Estimated by a model fitted to DFT

compound	space group	system	theory	pair binding energy (F_O(+1) + Li_Hf(0) → F_O–Li_Hf(+1)) [eV]
monoclinic HfO2	P21/c	nearest-neighbor pair of lithium substituting for hafnium and fluorine substituting for oxygen	ML-HSE06	0.63